Neither calculated nor measured, every value below is a machine-learned model's estimate of what the named method would find. Some random noise has been added.

The ML-estimated r2SCAN result for the interfacial dopant segregation energy of an extra Pt atom between lattice sites at the interface of NiGe (MnP type) on Si(110) (remark: an idealized interface) is -1.8 eV.
The ML-estimated r2SCAN functional places the segregation energy (dopant energy at the best interface site minus that inside the semiconductor) for Au at an interstitial site at the interface of Si(110) with an overlayer of YGe (remark: an idealized interface) at -2.3 eV.
Next is Zn substituting for Si at the plane of contact between NiGe (MnP type) and Si(001) (remark: an idealized interface), where ML-estimated r2SCAN puts the segregation energy at about -1.0 eV.
For an interface between NbAl3 (D022) and Si(001) containing Te occupying one Si site (remark: an idealized interface), ML-estimated r2SCAN gives the bulk-to-interface transfer energy (dopant energy at the best interface site minus that in the semiconductor) as -1.02 eV.
Within the ML-estimated r2SCAN approximation, the dopant segregation energy (best interface site relative to the semiconductor interior, negative if the interface is preferred) for a substitutional S atom at the buried interface of NiGe-covered SiGe(001) (remark: an idealized interface) takes the value about -2.3 eV.
Property: dopant segregation energy (positive if the dopant prefers the semiconductor interior to every interface site); system: interstitial Zn at the Lu3Si5/Ge(111) interface (remark: an idealized interface); ML-estimated r2SCAN value: about -2.0 eV.
Method: ML-estimated r2SCAN; property: bulk-to-interface transfer energy (dopant energy at the best interface site minus that in the semiconductor); structure: Ta at an interstitial site at the interface that Si(001) forms with amorphous Y0.6B0.4O1.5 (remark: an idealized interface; a learned potential made the glass); value: 0.14 eV.
According to ML-estimated r2SCAN, the segregation energy per dopant atom for Sb at a site normally held by Si at the interface of Gd on SiGe(001) (remark: an idealized interface) equals about -3.0 eV.
For H at an interstitial site at the ScZn/Si(001) interface (remark: an idealized interface), ML-estimated r2SCAN gives the segregation energy (final minus initial energy as the dopant leaves the semiconductor interior for the best interface site) as about -1.35 eV.
The ML-estimated r2SCAN prediction for the segregation energy per dopant atom of an extra Zn atom between lattice sites located at the Si(001)/amorphous Sc0.8Y0.2O1.5 boundary (remark: an idealized interface; a learned potential made the glass) is -1.0 eV.
For amorphous Ga0.7La0.3O1.5 on Si(001) with the Pt interstitial at the interface (remark: an idealized interface; a learned potential made the glass), we find the ML-estimated r2SCAN best-site segregation energy (interface minus semiconductor interior) to be about -0.6 eV.
For the interfacial dopant segregation energy for a single Be atom replacing Si located at the SiGe(001)/Os boundary (remark: an idealized interface), the ML-estimated r2SCAN value is about -1.3 eV.
According to ML-estimated r2SCAN, the interfacial dopant segregation energy for As on a host lattice site at the buried interface of Nb-covered SiGe(110) (remark: an idealized interface) equals -1.12 eV.
In this work, the interface segregation energy (lowest-energy interface site minus semiconductor bulk site) for Cu at an interstitial site where NiSi2 meets Ge(110) (remark: an idealized interface) at the ML-estimated r2SCAN level is -1.3 eV.
Evaluating the energy of segregation (dopant at the optimal interface site minus dopant in the semiconductor) for B substituting for Si sitting between the Cr film and the SiGe(110) surface (remark: an idealized interface) with ML-estimated r2SCAN gives -0.9 eV.
System: a single Cl interstitial at the boundary between Ge(001) and a film of Ti3Cu4 (relaxed from COD 1525233) (remark: an idealized interface); functional: ML-estimated r2SCAN; interfacial segregation energy: about -2.41 eV.
